Estimated by a model fitted to DFT

orthorhombic BiTi8O7(010) grown on MoSi2-type OsAl2(110) was studied in estimated r2SCAN+rVV10 (remark: this method failed a lab check: work of separation), where its work of separation equals 2.41 J m-2.
Within estimated r2SCAN+rVV10, orthorhombic SrCO3(101) grown on cubic CaO(100) is found to have a work of separation of 0.58 J m-2.
Y(0001) on OsB2(210) (ruthenium diboride structure) was studied in estimated r2SCAN+rVV10 (remark: this method has passed no lab check, and failed one on pairs that react), where its work of separation equals 3.87 J m-2.
hexagonal MgB2(10-10) grown on pyrite-type PdAs2(100) was studied in estimated r2SCAN+rVV10, where its work of separation equals 1.98 J m-2.
Within estimated r2SCAN+rVV10, pyrochlore La2Zr2O7(110) grown on cubic RbCaF3(110) is found to have a work of separation of 0.83 J m-2.
trigonal Ta2C(0001) grown on trigonal ThCu2P2(0001) was studied in estimated r2SCAN+rVV10 (remark: this method failed a lab check: work of separation), where its work of separation equals 3.19 J m-2.
Within estimated r2SCAN+rVV10, Pm-3m TmIn3(100) on Fm-3m YH2(111) is found to have a work of separation of 1.61 J m-2.
antiperovskite Sr3BiN(110) grown on cubic KCl(100) was studied in estimated r2SCAN+rVV10, where its work of separation equals 0.37 J m-2.
cubic Ni3Ge(110) grown on hexagonal WC(11-20) was studied in estimated r2SCAN+rVV10, where its work of separation equals 4.63 J m-2.
rhombohedral PdCoO2(01-12) grown on cubic CoSi(110) was studied in estimated r2SCAN+rVV10, where its work of separation equals 2.41 J m-2.
Within estimated r2SCAN+rVV10, P21/c NdS2(010) on Fd-3m ZnAl2O4(100) is found to have a work of separation of 1.85 J m-2.
cubic MgAu(110) grown on orthorhombic MgGeN2(010) was studied in estimated r2SCAN+rVV10 (remark: this method failed a lab check: work of separation), where its work of separation equals 1.85 J m-2.
CrB-type TaB(111) grown on trigonal Tm2O2S(01-11) was studied in estimated r2SCAN+rVV10 (remark: this method failed a lab check: work of separation), where its work of separation equals 1.95 J m-2.
Within estimated r2SCAN+rVV10, cubic TiN(100) grown on rhombohedral Sr2NBr(10-11) (remark: this method failed a lab check: work of separation) is found to have a work of separation of 0.45 J m-2.
Pb(001) on Li-terminated LiAlO2(101) (γ-LiAlO2 structure) was studied in estimated r2SCAN+rVV10 (remark: this method failed a lab check: a work of adhesion's change between two substrates), where its work of separation equals 0.35 J m-2.
cubic Co2MnSi(110) grown on orthorhombic CoGe2(110) was studied in estimated r2SCAN+rVV10, where its work of separation equals 3.27 J m-2.
Within estimated r2SCAN+rVV10, trigonal Ta2C(0001) grown on cubic PtSn2(111) is found to have a work of separation of 2.71 J m-2.
tetragonal MoO2(101) grown on α-BaCu2S2(001) was studied in estimated r2SCAN+rVV10 (remark: this method failed a lab check: work of separation), where its work of separation equals 1.09 J m-2.
Imm2 Cu2SnTe3(010) on Fm-3m NaI(100) was studied in estimated r2SCAN+rVV10 (remark: this method failed a lab check: work of separation), where its work of separation equals 0.24 J m-2.
Within estimated r2SCAN+rVV10, hexagonal Dy(0001) grown on orthorhombic Sr2PdO3(001) (remark: this method failed a lab check: work of separation) is found to have a work of separation of 1.95 J m-2.
Pnnm In4Te3(010) on P2/c InTaO4(110) was studied in estimated r2SCAN+rVV10, where its work of separation equals 0.62 J m-2.
Within estimated r2SCAN+rVV10, tetragonal W5Si3(101) grown on α-V3S(101) is found to have a work of separation of 4.35 J m-2.
Within estimated r2SCAN+rVV10, hexagonal NbB2(11-20) grown on wurtzite-derived Zn2PN3(100) (remark: this method failed a lab check: work of separation) is found to have a work of separation of 1.59 J m-2.
Within estimated r2SCAN+rVV10, R-3m Ti5Al2C3(0001) on P63/mmc SrIn2P2(0001) (remark: this method failed a lab check: work of separation) is found to have a work of separation of 3 J m-2.